Estimated by a model fitted to DFT

[surrogate r2SCAN+rVV10] P2₁/m PbTi₃O₇(001)/P3̄m1 Ge₂Sb₂Te₅(0001): work of separation = 0.31 J m⁻²
[surrogate r2SCAN+rVV10] Au(111) in contact with corundum-structured In₂O₃(112̄0) (remark: this method failed a lab check: a work of adhesion's change between two substrates): work of separation = 0.98 J m⁻²
[surrogate r2SCAN+rVV10] Au(111) in contact with V₂O₅(001) (remark: this method failed a lab check: a work of adhesion's change between two substrates): work of separation = 0.51 J m⁻²
[surrogate r2SCAN+rVV10] Cmcm NiB(111)/Ibam Ti₆Ge₅(110): work of separation = 3.3 J m⁻²
[surrogate r2SCAN+rVV10] P6₃/mcm Nb₅N₆(0001)/Pm3̄m VIr₃(111): work of separation = 2.86 J m⁻²
[surrogate r2SCAN+rVV10] C2/m CuAl(11-2) on Fm-3m HfC(100): work of separation = 2.2 J m⁻²
[surrogate r2SCAN+rVV10] Fd3̄m Si(110)/P3̄1m CaSb₂O₆(101̄2): work of separation = 1.82 J m⁻²
[surrogate r2SCAN+rVV10] P2₁/m TiS₃(001)/Fm3̄m Na₂Se(111): work of separation = 0.29 J m⁻²
[surrogate r2SCAN+rVV10] Cmc2₁ Ge₂ON₂(100)/P3₁21 AlPO₄(0001): work of separation = 2.04 J m⁻²
[surrogate r2SCAN+rVV10] I4/mmm HfH₂(101)/Pm3̄m NiAl(110): work of separation = 2.55 J m⁻²
[surrogate r2SCAN+rVV10] Pm3̄m CoGa(110)/Pm3̄m Ca₃SnO(110) (remark: this method failed a lab check: work of separation): work of separation = 1.36 J m⁻²
[surrogate r2SCAN+rVV10] Re(0001) in contact with BaWO₄(101) (remark: this method failed a lab check: a work of adhesion's change between two substrates): work of separation = 0.6 J m⁻²
[surrogate r2SCAN+rVV10] Fd3̄m Bi₂Ir₂O₇(100)/Fd3̄m MgCu₂(110): work of separation = 2.94 J m⁻²
[surrogate r2SCAN+rVV10] Fm3̄m Al(110)/P3̄m1 La₂O₃(0001) (remark: this method failed a lab check: work of separation): work of separation = 1.06 J m⁻²
[surrogate r2SCAN+rVV10] I41/a BaWO4(001) on Amm2 BaTiO3(100): work of separation = 1.18 J m⁻²
[surrogate r2SCAN+rVV10] Fm3̄m ZrN(100)/Fm3̄m HgF₂(111) (remark: this method failed a lab check: work of separation): work of separation = 3.34 J m⁻²
[surrogate r2SCAN+rVV10] P6₃/mmc Cr₂AlC(0001)/P4/nmm HfSiS(001): work of separation = 2.46 J m⁻²
[surrogate r2SCAN+rVV10] Im3̄m Ta(110)/I4̄2d CuGaSe₂(110) (remark: this method failed a lab check: work of separation): work of separation = 2.53 J m⁻²
[surrogate r2SCAN+rVV10] I4/m Ti4O5(100) on I41md NbP(101): work of separation = 2.58 J m⁻²
[surrogate r2SCAN+rVV10] Pm3̄m ScAl₃(111)/Pm3̄m VTc(100): work of separation = 4.4 J m⁻²
[surrogate r2SCAN+rVV10] Pnma GeSe(100)/Cmc2₁ Mg₂PN₃(100): work of separation = 0.57 J m⁻²
[surrogate r2SCAN+rVV10] Imm2 Cu₂GeTe₃(010)/Im3̄m Fe(110): work of separation = 1.85 J m⁻²
[surrogate r2SCAN+rVV10] P4/mmm CoPt(001)/R3c BiFeO₃(112̄0) (remark: this method failed a lab check: work of separation): work of separation = 2.62 J m⁻²
[surrogate r2SCAN+rVV10] Pm3̄m Sc₃InN(110)/Pnma SrRuO₃(100): work of separation = 3.17 J m⁻²
[surrogate r2SCAN+rVV10] Cmcm NiB(010)/R3c LiNbO₃(112̄0) (remark: this method failed a lab check: work of separation): work of separation = 0.97 J m⁻²
[surrogate r2SCAN+rVV10] P63/mmc Zn(0001) on Pmmn Cu3Ge(100): work of separation = 1.91 J m⁻²
[surrogate r2SCAN+rVV10] Sc(0001) in contact with HfSiO₄(100) (remark: this method failed a lab check: a work of adhesion's change between two substrates): work of separation = 1.84 J m⁻²
[surrogate r2SCAN+rVV10] AgMg(110) in contact with RuO₂(100) (remark: this method has passed no lab check, and failed one on pairs that react): work of separation = 2.55 J m⁻²
[surrogate r2SCAN+rVV10] P6̄m2 MoP(101̄0)/Pna2₁ ZnSiN₂(100) (remark: this method failed a lab check: work of separation): work of separation = 1.81 J m⁻²
[surrogate r2SCAN+rVV10] Fm3̄m MgO(100)/Pnnm OsP₂(101): work of separation = 0.78 J m⁻²
[surrogate r2SCAN+rVV10] P-4m2 InGaAs2(100) [zincblende (110)] on Pn-3m Ag2O(110): work of separation = 1.42 J m⁻²
[surrogate r2SCAN+rVV10] Pd(111) on VB(101) (CrB structure) (remark: this method has passed no lab check, and failed one on pairs that react): work of separation = 4.12 J m⁻²